junction between AlxGa1−xAs (x = 0.9375) and AlxGa1−xP (x = 0.6875), (001) orientation, at the in-plane lattice constant of In0.5625Al0.4375P by ML-HSE06+SOC (remark: this method failed a lab check) → conduction band offset of Al0.6875Ga0.3125P with respect to Al0.9375Ga0.0625As -0.33 eV
GeB4CO6 (Pna21) by ML-DFT-r2SCAN → formation energy per atom -1.99 eV atom⁻¹
MoCoP2 (I4/mmm) by ML-DFT-r2SCAN → plasma energy 4.28 eV
non-crystalline 56.1SiO2-21.6Al2O3-18.7Ta2O5-3.6Y2O3 (mol%) by ML-DFT-r2SCAN (remark: a learned potential made the glass) → ΔE_form -3.01 eV atom⁻¹